| Formula | Theory | Remark | VBM of the film relative to the substrate [eV] |
|---|---|---|---|
| HfPdSn (110)/Ca3VN3 (100) heterointerface | ML-r2SCAN+rVV10 with HSE06 band edges | - | 0.7 |
| GeAsSe (001)/InN (11-20) heterointerface | ML-r2SCAN+rVV10 with HSE06 band edges | - | -0.2 |
| Pnnm RuP2(101) on Fd-3m C(100) | ML-r2SCAN+rVV10 with HSE06 band edges | - | 0.5 |
| zinc-blende BN (110)/Ba4Ta2O9 (0001) heterointerface | ML-r2SCAN+rVV10 with HSE06 band edges | - | -3.0 |
| TaON (100)/t-ZrO2 (001) heterointerface | ML-r2SCAN+rVV10 with HSE06 band edges | - | 1.7 |
| ScAlN2 (110) [wurtzite (10-10)]/InGaAs2 (001) [zincblende (100)] heterointerface | ML-r2SCAN+rVV10 with HSE06 band edges | - | -1.8 |
| P4mm PbTiO3(100) on P4/mmm K2PtCl4(201) | ML-r2SCAN+rVV10 with HSE06 band edges | - | 0.6 |
| P42/nmc HfO2(100) on Pnma Mg2SiO4(100) | ML-r2SCAN+rVV10 with HSE06 band edges | - | 0.4 |
| GaAs (100)/Sr3V2O8 (0001) heterointerface | ML-r2SCAN+rVV10 with HSE06 band edges | - | 4.0 |
| R3m MoS2(0001) on Fm-3m CoO(100) | ML-r2SCAN+rVV10 with HSE06 band edges | - | 0.2 |
| Fm-3m CdO(100) on I-42d CuAlTe2(001) | ML-r2SCAN+rVV10 with HSE06 band edges | - | -0.3 |
| ZnSiN2 (010)/KErS2 (0001) heterointerface, fit 2 | ML-r2SCAN+rVV10 with HSE06 band edges | 4f levels left out | -3.4 |